Task: estimate the ML-r2SCAN+rVV10 with HSE06 band edges result for Pa-3 PdAs2(100) on F-43m InAs(100) (remark: this method failed a lab check).
Answer: n-type barrier height -0.11 eV

Q: What does ML-r2SCAN+rVV10 with HSE06 band edges give for I-42d CuInTe2 (001) covered by P213 PtAl (100) (remark: this method failed a lab check)?
A: The n-type barrier height is 0.57 eV.